formula	symmetry	functional	ρ(300 K) [μΩ cm]
cubic HfCuSn	#216	ML-PBEsol	27.1
monoclinic Hf6ON2	#6	ML-r2SCAN	77
TiVN	P4/nmm	ML-r2SCAN	16.9
orthorhombic ZrB	#62	ML-r2SCAN	22.5
orthorhombic RuB	#62	ML-PBEsol	22.3
tetragonal Ba3Ni2Cr2As2O5	#139	ML-PBEsol	61
cubic Co2HfGe	#225	ML-PBEsol	33.9
tetragonal Ti6Ga2C	#123	ML-r2SCAN	79
cubic Rh3Sn	#223	ML-r2SCAN	32.3
Hf5ZnIn2AsAu2	Cmce	ML-PBEsol + spin-orbit coupling	74
orthorhombic TiCu2	#70	ML-r2SCAN	30.1
trigonal Zr2PtC3	#164	ML-PBEsol + spin-orbit coupling	41.0